{"formula": "Al0.3125Ga0.6875P0.75Sb0.25/Al0.5Ga0.5As0.75P0.25 (substrate: In0.9375Ga0.0625P(001))", "xc": "ML-HSE06 + spin-orbit coupling", "remark": "this method failed a lab check", "Ev(Al0.3125Ga0.6875P0.75Sb0.25) - Ev(Al0.5Ga0.5As0.75P0.25) [eV]": 0.2}
{"formula": "trigonal Ni2SnSeS", "sg": "No. 147", "xc": "ML-r²SCAN+rVV10", "bulk modulus [GPa]": 92}
{"formula": "cubic MgCd2In", "sg": "No. 225", "case": "(110) face", "xc": "ML-DFT-r2SCAN", "work function Φ [eV]": 4.0}
{"formula": "Ir (001) in contact with Nb-terminated NbB2 (0001)", "xc": "ML-r²SCAN+rVV10", "remark": "this method failed a lab check", "separation work [J/m²]": 6.6}
{"formula": "ZnLa2O4", "sg": "Pnma", "case": "Zn vacancy, in the growth that favours it most", "xc": "ML-r²SCAN with HSE06 band edges", "remark": "further charges may be stable", "formation energy (EF = Eg/2) [eV]": 1.2}
{"formula": "NiSi3P4", "sg": "I-42m", "xc": "ML-DFT-HSE06", "ε∞": 14}
{"formula": "CaCl2·6H2O", "sg": "P321", "case": "interstitial O", "xc": "ML-DFT-HSE06", "remark": "further charges may be stable", "(+1/0) defect level above the top of the valence band [eV]": 1.3}
{"formula": "RuO2 (110) on an InP (111)A substrate, coincidence cell 2", "xc": "ML-r²SCAN+rVV10 with HSE06 band edges", "remark": "this method failed a lab check", "Ec − EF at the interface [eV]": 0.7}
{"formula": "amorphous Si62Al38 oxynitride with 14% N", "xc": "ML-r²SCAN+rVV10", "remark": "a learned potential made the glass", "Young's modulus of elasticity [GPa]": 110}
{"formula": "a-La–Si–Na–O (16.5 at.% La, 14.4 at.% Si, 10.3 at.% Na and 58.8 at.% O)", "xc": "ML-r²SCAN with HSE06's shift", "remark": "a learned potential made the glass; this method failed a lab check", "estimated Tauc band gap [eV]": 5.8}
{"formula": "Fm-3m NdSe(100) on Fm-3m CaO(100)", "xc": "ML-r²SCAN+rVV10 with HSE06 band edges", "remark": "this method failed a lab check; 4f levels left out", "Ec − EF at the interface [eV]": 1.3}
{"formula": "monoclinic TiSnMoO7", "sg": "No. 14", "case": "(102) face", "xc": "ML-DFT-r2SCAN", "ionization potential (IP) [eV]": 8.0}
{"formula": "largely disordered Y3Ru on top of amorphous ZrO2", "xc": "ML-DFT-r2SCAN", "remark": "a learned potential made the glass", "unrelaxed work of adhesion [J/m²]": 4.8}
{"formula": "Cu3IrO5", "sg": "P63/mmc", "xc": "ML-DFT-r2SCAN", "formation energy [eV per atom]": -0.6}
{"formula": "cubic Sr2GaNbO6", "sg": "No. 225", "case": "at 300 K", "xc": "ML-DFT-r2SCAN", "monoisotopic lattice thermal conductivity [W/mK]": 6}
{"formula": "monoclinic Ga24SnSi5O48", "sg": "No. 10", "xc": "ML-DFT-r2SCAN", "shear elastic modulus [GPa]": 78}